Properties predicted by machine learning for known or invented materials

When monoclinic Rb3MgBi2Rh3S10 (P2/c) is calculated with ML-r2SCAN+SOC, the valence-band spin splitting Δv is 0.00 meV.
When orthorhombic ZnAlON (Pca2_1) is calculated with ML-r2SCAN+SOC, the valence-band spin splitting Δv is 0.14 meV.
We ran ML-r2SCAN+SOC on orthorhombic Ca3Sc2C6O18 (Pmmn) and found that its valence-band spin splitting Δv is 0.00 meV.
When monoclinic C6H18N2O6Sb2Zn (C2/c) is calculated with ML-r2SCAN+SOC, the valence-band spin splitting Δv is 0.00 meV.